B0.38Al0.26Si0.23Ca0.13O0.46N0.72 glass was studied in ML-r²SCAN+rVV10 (remark: a learned potential made the glass), where its formation energy per atom equals -1.82 eV atom⁻¹.
Within ML-r²SCAN+rVV10 with HSE06 band edges, hexagonal Pt2B (10-10) on top of orthorhombic CsPbBr3 (010) (remark: this method failed a lab check) is found to have a Schottky barrier Φn of 1.16 eV.